Estimates for ideal, clean interfaces

crystal & theory & remark & work of separation [J/m^2] \\
\hline
Co2MnSi(110)/cubic ZnS(110) & ML-estimated r2SCAN+rVV10 & this method failed a lab check: work of separation & 1.33 \\
CaZn2P2(10-11)/BiOBr(001) & ML-estimated r2SCAN+rVV10 & - & 0.39 \\
hexagonal MoS2(0001)/YTaO4(001) & ML-estimated r2SCAN+rVV10 & - & 0.32 \\
Ta(110)/LaTaO4(001) & ML-estimated r2SCAN+rVV10 & this method failed a lab check: work of separation & 1.5 \\
IrSi(010)/TaNi3(100) & ML-estimated r2SCAN+rVV10 & - & 4.25 \\
NdGa2(10-11)/TiGe2(111) & ML-estimated r2SCAN+rVV10 & - & 2.01 \\
LaB6(111)/Sb2Te(0001) & ML-estimated r2SCAN+rVV10 & - & 0.57 \\
RuB2(110)/Hf(0001) & ML-estimated r2SCAN+rVV10 & - & 5.47 \\
NbGa3(112)/monoclinic BiVO4(010) & ML-estimated r2SCAN+rVV10 & this method failed a lab check: work of separation & 1.38 \\
I4/mcm Mo2B(001) on P4/nmm SmSF(001) & ML-estimated r2SCAN+rVV10 & this method failed a lab check: work of separation & 2.57 \\
Fm-3m Cu(100) on Pm-3n Nb3Ge(100) & ML-estimated r2SCAN+rVV10 & - & 3.67 \\
Ru5Si3(100)/PbBr2(001) & ML-estimated r2SCAN+rVV10 & this method failed a lab check: work of separation & 1.12 \\
Fm-3m InTe(100) on F-43m CdSe(100) & ML-estimated r2SCAN+rVV10 & this method failed a lab check: work of separation & 0.57 \\
VP(10-10)/TbPO4(110) & ML-estimated r2SCAN+rVV10 & this method failed a lab check: work of separation & 0.59 \\
ε-GaSe(0001)/ZnSiAs2(110) & ML-estimated r2SCAN+rVV10 & - & 0.2 \\
ZrTe5(010)/Fe(111) & ML-estimated r2SCAN+rVV10 & - & 1.47 \\
Pm-3m HfRu(110) on Fm-3m Co2MnGa(110) & ML-estimated r2SCAN+rVV10 & - & 4.43 \\
Fm-3m Al(110) on P3121 IrGe4(0001) & ML-estimated r2SCAN+rVV10 & - & 2.14 \\
CaTe(100)/ZnCl2(010) & ML-estimated r2SCAN+rVV10 & - & 0.8 \\
Ti5Si3(10-10)/NaN3(01-12) & ML-estimated r2SCAN+rVV10 & this method failed a lab check: work of separation & 1.33 \\
SrNbO3(100)/SrTiO3(110) & ML-estimated r2SCAN+rVV10 & this method failed a lab check: work of separation & 3.11 \\
P42/n Hf3Ge(110) on P21/c La2Si2O7(011) & ML-estimated r2SCAN+rVV10 & this method failed a lab check: work of separation & 1.78 \\
CuSbS2(001)/c-BN(100) & ML-estimated r2SCAN+rVV10 & - & 1.11 \\
SrMg2As2(10-11)/SrZnF4(101) & ML-estimated r2SCAN+rVV10 & - & 1.07 \\
CuAl2(211)/NiSi2(111) & ML-estimated r2SCAN+rVV10 & - & 2.17 \\
Re(0001)/SrHfO3(001) (orthorhombic perovskite structure) interface & ML-estimated r2SCAN+rVV10 & this method failed a lab check: a work of adhesion's change between two substrates & 1.62 \\
Pt(001)/VN(110) (rock salt structure) interface & ML-estimated r2SCAN+rVV10 & this method has passed no lab check, and failed one on pairs that react & 3.53 \\
Cmcm YGe(111) on P4/nmm ZrSiS(001) & ML-estimated r2SCAN+rVV10 & - & 1.17 \\
Pm-3m ZrRu(110) on Fm-3m CeO2(110) & ML-estimated r2SCAN+rVV10 & this method failed a lab check: work of separation & 2.54 \\
P63/mmc Hf(10-11) on R-3m Sb(0001) & ML-estimated r2SCAN+rVV10 & - & 2.05 \\
V2O5(001)/KBr(110) & ML-estimated r2SCAN+rVV10 & - & 0.28 \\
P-31c Ti3O(0001) on F-43m ZnTe(111)A & ML-estimated r2SCAN+rVV10 & this method failed a lab check: work of separation & 2.22 \\